## C6H6BNO4 (space group P21/c, #14)
ML-r2SCAN+rVV10 results
hydrostatic pressure coefficient of the energy gap: -92 meV/GPa

## apatite-type Ba5As3O12F
ML-DFT (r2SCAN) results
hydrostatic pressure coefficient of the energy gap: 61 meV/GPa